These calculated values have been blurred a little, so none is exact

[approximate hybrid DFT (HSE06)] m-HfO2, S–vacancy defect pair (S_O–V_Hf) (remark: S_O–v_Hf can rearrange into a lower defect; v_Hf(-4) may not be converged): Eb (energy cost of separating the pair) for EF at the CBM = 1.31 eV
[approximate hybrid DFT (HSE06)] alpha-quartz O2Si (space group P3_221, No. 154), C–Mg defect pair (C_O–Mg_Si) (remark: C_O–Mg_Si(-4) may not be converged): Eb (energy cost of separating the pair) for C_O (q = -2) + Mg_Si (q = -2) ⇌ (C_O–Mg_Si) (q = -4) = -4.27 eV